At the ML-r2SCAN with hybrid band edges level, the a-La0.6P0.4O1.9/ML WSe2 insulator-semiconductor interface (remark: a learned potential made the glass; this method failed a lab check) shows an electron tunneling barrier of 2.98 eV.
According to ML-r2SCAN, a neutral missing antimony atom in CaCu2Sb2 [P4/nmm, no. 129] (Sb-rich) has a formation energy E_f of 0.53 eV.
According to ML-r2SCAN, the P_Hf + Hf_P antisite pair in Hf4P3 [Cmcm, no. 63] (charge: 0) has a close anti-site pair energy of 5.35 eV.
According to ML-r2SCAN with hybrid band edges, the a-Ta0.5Er0.5O1.71N0.19/ML WS2 insulator-semiconductor interface (remark: a learned potential made the glass; this method failed a lab check; 4f levels left out) has an electron tunneling barrier of 1.68 eV.
At the ML-r2SCAN level, a solid solution of rhodium in cobalt at a temperature of 550 K shows a GB segregation free energy of -0.23 eV.
According to ML-HSE06, AlMgGe2O6 [P-1, no. 2] has an ion-clamped dielectric constant of 3.22.
At the ML-r2SCAN level, Yb2Ta6V7P4Rh2 [Pnma, no. 62] shows a free-carrier plasma frequency of 1.92 eV.
According to ML-r2SCAN+rVV10, a neutral Ag vacancy in AgTa6Se9 [C2/m] (Ag-rich) has a formation energy E_f of -0.10 eV.
According to ML-r2SCAN, Ba2InN (011) [Cmcm, no. 63] has a vacuum work function of 2.30 eV.
According to ML-PBEsol, TiMn3Al2 [P4/mmm, no. 123] has a shear modulus of 83 GPa.
At the ML-r2SCAN+rVV10 level, Zn2GaBi2 [I4/mmm, no. 139] shows a bulk elastic modulus of 51.0 GPa.
According to ML-r2SCAN, Sr2Ti2Sb2OF2 [I4/mmm, no. 139] has a bulk elastic modulus of 73 GPa.
At the ML-r2SCAN+rVV10 level, 63.4SiO2-18.6Al2O3-12.4TiO2-5.6Y2O3 glass (mol%) (remark: a learned potential made the glass) shows a formation energy of -3.13 eV/atom.
At the ML-r2SCAN level, a largely disordered CaMo electrode on a-HfSiO4, with 4.5 O/nm² at the interface (remark: a learned potential made the glass; this method failed a lab check) shows an effective gate work function φ_m,eff of 3.69 eV.
According to ML-r2SCAN, Hf4ZrTa2N6 [I4/m, no. 87] has a bulk elastic modulus of 276 GPa.
According to ML-r2SCAN+rVV10, Si17H18WS2 [P1, no. 1] has an average electron effective mass of 1.80 m₀.